Machine-learning estimates, not calculations

Ir2Si(001) on a LiPb(10-11) substrate by surrogate r2SCAN+rVV10 → work of separation 2.45 J/m²
Ba(110) on a BeAl2O4(101) (olivine type) substrate by surrogate r2SCAN+rVV10 (remark: this method failed a lab check: a work of adhesion's change between two substrates) → work of separation 1.23 J/m²
Pb(001) on a TiO2(101) (anatase structure) substrate by surrogate r2SCAN+rVV10 (remark: this method failed a lab check: a work of adhesion's change between two substrates) → work of separation 0.44 J/m²
SrRuO3(010) on a HfIr3(100) substrate by surrogate r2SCAN+rVV10 → work of separation 4.69 J/m²
DyCl3(010) on a SnO2(110) substrate by surrogate r2SCAN+rVV10 → work of separation 0.41 J/m²
Bi(0001) on a TiRu(110) substrate by surrogate r2SCAN+rVV10 → work of separation 1.84 J/m²
Fd-3m LiGa(111) on Pm-3m HfRu(100) by surrogate r2SCAN+rVV10 → work of separation 3.06 J/m²
Pnma IrSi(010) on I41/a SrMoO4(101) by surrogate r2SCAN+rVV10 (remark: this method failed a lab check: work of separation) → work of separation 0.9 J/m²